Surrogate-model predictions

{"formula": "BaMg2As2(0001)/CsPbCl3(100) interface", "xc": "surrogate r²SCAN+rVV10", "work of separation (WoS) [J/m2]": 0.7}
{"formula": "R-3c LaCuO3(11-20) on P63/mmc Nb2GaC(0001)", "xc": "surrogate r²SCAN+rVV10", "work of separation (WoS) [J/m2]": 6.2}
{"formula": "PtGe2(110)/TaN(10-10) [P-6m2] interface", "xc": "surrogate r²SCAN+rVV10", "work of separation (WoS) [J/m2]": 1.2}
{"formula": "PdTe(0001)/VB(010) interface", "xc": "surrogate r²SCAN+rVV10", "work of separation (WoS) [J/m2]": 3.6}
{"formula": "HfSiS(001)/ZnO(10-10) interface", "xc": "surrogate r²SCAN+rVV10", "remark": "this method failed a lab check: work of separation", "work of separation (WoS) [J/m2]": 0.6}
{"formula": "CaAgAs(10-10)/SrCuAs(0001) interface", "xc": "surrogate r²SCAN+rVV10", "work of separation (WoS) [J/m2]": 1.7}
{"formula": "Pd3Sn(111)/SiO2(101) [I-42d] interface", "xc": "surrogate r²SCAN+rVV10", "remark": "this method failed a lab check: work of separation", "work of separation (WoS) [J/m2]": 1.8}
{"formula": "Ta3N5(001)/ZnGa2O4(111) interface", "xc": "surrogate r²SCAN+rVV10", "work of separation (WoS) [J/m2]": 2.7}
{"formula": "TbHg(110)/cubic C(100) interface", "xc": "surrogate r²SCAN+rVV10", "remark": "this method failed a lab check: work of separation", "work of separation (WoS) [J/m2]": 3.3}
{"formula": "Cmcm CrB(010) on I41md NbAs(001)", "xc": "surrogate r²SCAN+rVV10", "work of separation (WoS) [J/m2]": 4.7}
{"formula": "YAlO3(100) (orthorhombic perovskite structure)/Sc(0001) interface", "xc": "surrogate r²SCAN+rVV10", "remark": "this method failed a lab check: a work of adhesion's change between two substrates", "interfacial cleavage energy [J/m2]": 2.3}
{"formula": "ZnSnAs2(110)/KZnF3(110) interface", "xc": "surrogate r²SCAN+rVV10", "work of separation (WoS) [J/m2]": 0.7}
{"formula": "tetragonal BaTiO3(110)/Ba3MgNb2O9(11-20) interface", "xc": "surrogate r²SCAN+rVV10", "work of separation (WoS) [J/m2]": 2}
{"formula": "Fm-3m Pt(110) on P4/nmm BaHBr(001)", "xc": "surrogate r²SCAN+rVV10", "remark": "this method failed a lab check: work of separation", "work of separation (WoS) [J/m2]": 0.9}
{"formula": "hexagonal CdSe(11-20)/GaSb(110) interface", "xc": "surrogate r²SCAN+rVV10", "work of separation (WoS) [J/m2]": 0.5}
{"formula": "P63/mmc Sr(10-10) on P4/mmm NbIr(100)", "xc": "surrogate r²SCAN+rVV10", "work of separation (WoS) [J/m2]": 2.9}